Surrogate-model predictions for real and hypothetical materials:

Within ML-r²SCAN+rVV10, P63/mmc InSe(0001) on P42/mnm MgF2(110) (remark: this method failed a lab check) is found to have an interface separation energy of 0.22 J/m2.

R-3 BaSnF6(01-12) on Pnma ScAlO3(110) was studied in ML-r²SCAN+rVV10 (remark: this method failed a lab check), where its interface separation energy equals 1.37 J/m2.

Within ML-r²SCAN+rVV10, a ScGe2 (021)/ZnSnAs2 (110) stack (remark: this method failed a lab check) is found to have an interface separation energy of 1.18 J/m2.

Within ML-r²SCAN+rVV10, a Pt (110)/La2SiO5 (010) stack (remark: this method failed a lab check) is found to have an interface separation energy of 1.33 J/m2.

Within ML-r²SCAN+rVV10, an AuSn (0001)/CuAlSe2 (101) stack (remark: this method failed a lab check) is found to have an interface separation energy of 0.89 J/m2.

Within ML-r²SCAN+rVV10, an In (001)/MgSe2 (100) stack (remark: this method failed a lab check) is found to have an interface separation energy of 0.66 J/m2.

a NiAl (110)/SrMg2N2 (0001) stack was studied in ML-r²SCAN+rVV10 (remark: this method failed a lab check), where its interface separation energy equals 1.35 J/m2.

Within ML-r²SCAN+rVV10, a GaS (0001)/ScAuSn (110) stack, lattice match 2 (remark: this method failed a lab check) is found to have an interface separation energy of 0.40 J/m2.

Fm-3m TaC(100) on Fm-3m ThP(100) was studied in ML-r²SCAN+rVV10 (remark: this method failed a lab check), where its interface separation energy equals 1.67 J/m2.

a CaAg (001)/InGaAs2 (112) [zincblende (110)] stack was studied in ML-r²SCAN+rVV10 (remark: this method failed a lab check), where its interface separation energy equals 1.50 J/m2.

Within ML-r²SCAN+rVV10, Fm-3m Al(110) on P21/c LaTaO4(001) (remark: this method failed a lab check) is found to have an interface separation energy of 1.15 J/m2.

Within ML-r²SCAN+rVV10, a Ni2Si (100)/RbI (100) stack (remark: this method failed a lab check) is found to have an interface separation energy of 0.73 J/m2.

Within ML-r²SCAN+rVV10, a NbPd3 (101)/Cu (111) stack, lattice match 4 (remark: this method failed a lab check) is found to have an interface separation energy of 3.70 J/m2.

a CaO (100)/Ba2PdF6 (100) stack was studied in ML-r²SCAN+rVV10 (remark: this method failed a lab check), where its interface separation energy equals 0.68 J/m2.

P63/mmc Co(0001) on P21/m V2O5(001) was studied in ML-r²SCAN+rVV10 (remark: this method failed a lab check), where its interface separation energy equals 1.52 J/m2.

P63/mmc Pt2B(0001) on Imma BaPbO3(001) was studied in ML-r²SCAN+rVV10 (remark: this method failed a lab check), where its interface separation energy equals 2.62 J/m2.

Within ML-r²SCAN+rVV10, a ZnSnP2 (110)/Ru (10-10) stack (remark: this method failed a lab check) is found to have an interface separation energy of 3.39 J/m2.

Within ML-r²SCAN+rVV10, a Nb5Si3 (110)/ZnAs (100) stack (remark: this method failed a lab check) is found to have an interface separation energy of 2.71 J/m2.

Within ML-r²SCAN+rVV10, a V3Sb (100)/WSi2 (001) stack, lattice match 3 (remark: this method failed a lab check) is found to have an interface separation energy of 4.12 J/m2.

Within ML-r²SCAN+rVV10, a SrHBr (001)/LuSe (0001) [P63/mmc] stack (remark: this method failed a lab check) is found to have an interface separation energy of 0.77 J/m2.

Within ML-r²SCAN+rVV10, a ScF3 (110)/ZnSe (100) stack, lattice match 2 (remark: this method failed a lab check) is found to have an interface separation energy of 0.69 J/m2.

a PrMg2 (100)/Cu (111) stack was studied in ML-r²SCAN+rVV10 (remark: this method failed a lab check), where its interface separation energy equals 2.42 J/m2.

a Ba2SnO4 (001)/Ca3SiO (001) stack was studied in ML-r²SCAN+rVV10 (remark: this method failed a lab check), where its interface separation energy equals 0.78 J/m2.

a NdB6 (111)/NaMgAs (001) stack was studied in ML-r²SCAN+rVV10 (remark: this method failed a lab check), where its interface separation energy equals 0.51 J/m2.

Within ML-r²SCAN+rVV10, an ilmenite-type CaSnO3 (01-12)/La2O2Se (0001) stack (remark: this method failed a lab check) is found to have an interface separation energy of 1.31 J/m2.

Within ML-r²SCAN+rVV10, a NbAs (001)/NiCl2 (0001) stack (remark: this method failed a lab check) is found to have an interface separation energy of 1.50 J/m2.

Within ML-r²SCAN+rVV10, a NiSb (10-11)/Si (110) stack (remark: this method failed a lab check) is found to have an interface separation energy of 2.57 J/m2.

Within ML-r²SCAN+rVV10, an Ag (111)/In2Ge2O7 (010) stack (remark: this method failed a lab check) is found to have an interface separation energy of 1.23 J/m2.

Fm-3m Ca(111) on Fm-3m Tl2PtCl6(100) was studied in ML-r²SCAN+rVV10 (remark: this method failed a lab check), where its interface separation energy equals 2.22 J/m2.

Within ML-r²SCAN+rVV10, Fm-3m TaC(100) on P4/mbm Hf3Ge2(100) (remark: this method failed a lab check) is found to have an interface separation energy of 2.88 J/m2.

Within ML-r²SCAN+rVV10, a TbHg (110)/NbTe2 (20-1) stack (remark: this method failed a lab check) is found to have an interface separation energy of 1.47 J/m2.

F-43m LuNiSb(100) on I-42d CdSiAs2(110) was studied in ML-r²SCAN+rVV10 (remark: this method failed a lab check), where its interface separation energy equals 1.56 J/m2.